ML-r²SCAN+rVV10 gives P213 ZrOS(110) on I4/mcm W5Si3(110) (remark: this method failed a lab check) a work of separation per unit area of 2.01 J m⁻². ML-r²SCAN+rVV10 gives I4/mmm Y2BiO2(101) on Fm-3m Cu(100), fit 2 (remark: this method failed a lab check) a work of separation per unit area of 1.48 J m⁻². ML-r²SCAN+rVV10 predicts that an orthorhombic Ag3PS4(010)/hexagonal MnTe(0001) junction (remark: this method failed a lab check) has a work of separation per unit area of 0.41 J m⁻². ML-r²SCAN+rVV10 predicts that a hexagonal AuSn(10-11)/orthorhombic SrRuO3(010) junction (remark: this method failed a lab check) has a work of separation per unit area of 1.74 J m⁻². ML-r²SCAN+rVV10 gives a trigonal La2O3(01-11)/D03 Fe3Al(100) junction, fit 2 (remark: this method failed a lab check) a work of separation per unit area of 1.73 J m⁻². ML-r²SCAN+rVV10 gives a cubic Si(111)/orthorhombic CaTi2O4(001) junction (remark: this method failed a lab check) a work of separation per unit area of 2.08 J m⁻². ML-r²SCAN+rVV10 predicts that a hexagonal InGaO3(11-20)/rock-salt PaAs(100) junction (remark: this method failed a lab check) has a work of separation per unit area of 2.39 J m⁻². ML-r²SCAN+rVV10 predicts that a M-LiTa3O8(010)/tetragonal CuAlS2(110) junction (remark: this method failed a lab check) has a work of separation per unit area of 1.07 J m⁻². ML-r²SCAN+rVV10 gives a tetragonal MgF2(100)/rhombohedral NaInS2(10-14) junction (remark: this method failed a lab check) a work of separation per unit area of 0.35 J m⁻². ML-r²SCAN+rVV10 gives a stannite Cu2CdGeTe4(001)/zinc-blende ZnTe(110) junction (remark: this method failed a lab check) a work of separation per unit area of 0.29 J m⁻². ML-r²SCAN+rVV10 predicts that Fm-3m KBr(100) on Pnnm RuAs2(001), fit 2 (remark: this method failed a lab check) has a work of separation per unit area of 0.40 J m⁻². ML-r²SCAN+rVV10 predicts that Pm-3m PbTiO3(100) on R-3m Ba3Nb2O8(01-12), fit 3 (remark: this method failed a lab check) has a work of separation per unit area of 1.20 J m⁻². ML-r²SCAN+rVV10 gives a hexagonal BN(0001)/orthorhombic YSi(010) junction (remark: this method failed a lab check) a work of separation per unit area of 0.55 J m⁻². ML-r²SCAN+rVV10 predicts that a C49 ZrSi2(001)/orthorhombic NiSi(111) junction, fit 3 (remark: this method failed a lab check) has a work of separation per unit area of 3.08 J m⁻². ML-r²SCAN+rVV10 gives a wurtz-kesterite Ag2ZnSiS4(010)/InSe(0001) (P-6m2) junction (remark: this method failed a lab check) a work of separation per unit area of 0.23 J m⁻². ML-r²SCAN+rVV10 predicts that a fcc Pt(111)/orthorhombic AlGaN2(110) [wurtzite (10-10)] junction, fit 3 (remark: this method failed a lab check) has a work of separation per unit area of 2.64 J m⁻².